Machine-learning estimates for real and hypothetical materials.

1. NaAu3Hf2O6 (C2/m), O vacancy: ML-r2SCAN with HSE06 band edges (remark: further charges may be stable) ε(0/+1) − Ev 0.7 eV
2. PbHg7Zn8S16 (P1), Zn_i: ML-r2SCAN with HSE06 band edges (remark: further charges may be stable) ε(0/+1) − Ev 1.3 eV
3. CuGaTe2 (I-42d), Cu_i: ML-HSE (remark: further charges may be stable) ε(0/+1) − Ev 1.2 eV
4. CaMoO4 (P2/c), F_O: ML-r2SCAN with HSE06 band edges (remark: further charges may be stable) ε(0/+1) − Ev 3.2 eV
5. Sn(BrO3)4 (P-1), V on Sn's site: ML-HSE (remark: further charges may be stable) ε(0/+1) − Ev 1.1 eV
6. SrHfN2 (R-3m), S_N: ML-r2SCAN with HSE06 band edges (remark: further charges may be stable) ε(0/+1) − Ev 1.2 eV
7. Li4PaSe4 (C2/m), Se_Pa: ML-HSE (remark: further charges may be stable) ε(0/+1) − Ev 0.5 eV
8. Ga3AlP4 (P-43m), P_Ga: ML-HSE (remark: further charges may be stable) ε(0/+1) − Ev 1.4 eV
9. ZnSnO3 (R3c), N on O's site: ML-HSE (remark: further charges may be stable) ε(0/+1) − Ev 0.9 eV
10. Nb3P2Te5 (I-43m), P vacancy: ML-r2SCAN with HSE06 band edges (remark: further charges may be stable) ε(0/+1) − Ev 0.5 eV
11. MgZnO2 (R-3m), Mg_i: ML-HSE (remark: further charges may be stable) ε(0/+1) − Ev 4.4 eV
12. BaSr6PbBe4Ti7O26 (Cm), F_O: ML-r2SCAN with HSE06 band edges (remark: further charges may be stable) ε(0/+1) − Ev 3.2 eV